However they are worded, all statements below give machine-learned estimates of the named method's results, not calculations or measurements. Some random noise has been added.

For the neutral binding energy (referenced to the two isolated neutral defects, positive if pairing is favoured) of the 1NN complex of Au at an interstitial site with an extra Mn atom between lattice sites in SiGe (F-43m), surrogate HSE06 yields 1.3 eV.
In the surrogate HSE06 description of the vacancy-dopant cluster BSn3V in Ge (Fd-3m), the cluster binding energy (isolated neutral vacancy and dopants minus the neutral cluster) is 1.7 eV.
The surrogate HSE06 result for the binding energy (energy released when two neutral defects form a neutral pair) of the Li_i defect immediately neighbouring La at a site normally held by Ge in germanium is 1.86 eV.
Question: For the nearest-neighbour configuration of Ag at a site normally held by Ge and the B interstitial in SiGe (F-43m), what is the pairing energy (isolated neutral defects minus neutral pair, positive if bound) in surrogate HSE06? Answer: about 3.08 eV.
The neutral binding energy (referenced to the two isolated neutral defects, positive if pairing is favoured) obtained with surrogate HSE06 for one S atom in an interstitial position in the first coordination shell of the Ta_i defect in SiGe, ordered as zinc blende (the real alloy is random) is 1.1 eV.
The short answer is that the surrogate HSE06 incremental interstitial binding energy for a single H interstitial trapped by the vacancy-dopant cluster Mg2V in germanium (remark: all defects neutral) is about 1.7 eV.
With exchange and correlation described by surrogate HSE06, the pair binding energy (energy of the isolated neutral defects minus that of the neutral pair) for the nearest-neighbour configuration of interstitial Au and an interstitial Hf atom in SiGe is 1.8 eV.
Note on the In2V cluster in silicon after capturing the Ag interstitial (remark: all defects neutral): incremental interstitial binding energy with surrogate HSE06 is about 3.13 eV.
Going by surrogate HSE06, the pair binding energy (energy of the isolated neutral defects minus that of the neutral pair) for B at a site normally held by Ge next to a single Be atom replacing Ge in Ge should be 0.15 eV.
The surrogate HSE06 functional places the full dissociation energy (cost of separating the cluster into a vacancy and individual dopants, all neutral) for a vacancy whose nearest neighbours include one Se and three Bi in silicon at about 7.85 eV.
According to surrogate HSE06, the capture energy (drop in energy on adding one neutral interstitial to the neutral cluster) for the complex formed when one F atom in an interstitial position joins the N4V complex in silicon equals about 1.71 eV.
Modelling the nearest-neighbour pair of Re at a site normally held by Si and one Na atom in an interstitial position in Si (Fd-3m) with surrogate HSE06, one finds that the neutral-pair binding energy is 1.8 eV.
In surrogate HSE06, the defect-defect binding energy associated with the first-neighbour pair formed by substitutional Mo on the Ge site and the Re-on-Ge substitution in Ge (remark: all defects neutral) is 1.9 eV.
With the surrogate HSE06 functional, the total cluster binding energy for a monovacancy with two Ga and one S substituted in its first shell in silicon (remark: all defects neutral) works out to about 5.26 eV.
For the defect-pair binding energy for Sc substituting for Si directly beside Sc substituting for Si in Si (Fd-3m) (remark: all defects neutral), the surrogate HSE06 value is about 2.3 eV.
What does surrogate HSE06 give for the binding energy (energy released when two neutral defects form a neutral pair) of a defect pair in Ge with Fe on the Ge sublattice next to Ag substituting for Ge? about 0.4 eV.
Surrogate HSE06 | Mn on the Si sublattice and a single Zr interstitial on neighbouring sites in silicon | complex binding energy (sum of the two neutral formation energies minus that of the neutral pair) | about 2.40 eV
In this work, the neutral-state binding energy for the 1NN complex of the Cd_Ge substitutional defect with Al occupying one Ge site in SiGe, ordered as zinc blende (the real alloy is random) at the surrogate HSE06 level is 0.74 eV.
